Q: What does ML-r2SCAN+rVV10 give for Zn(0001) in contact with SrSnO3(001) (remark: this method failed a lab check)?
A: The reversible work per unit area to separate the interface into two free surfaces is 0.93 J m-2.

Task: estimate the ML-r2SCAN with HSE06 band edges result for the NiSi2/F-terminated diamond(110) interface (remark: this method failed a lab check).
Answer: Φ_Bn 1.10 eV

Task: estimate the ML-DFT-r2SCAN result for orthorhombic SrBeIn2F10 in Ama2.
Answer: electronic dielectric constant 2.23

Q: What does ML-r2SCAN+D4 give for the rhombohedral GaGeSe (0001) surface in R-3m?
A: The ionization potential is 5.19 eV.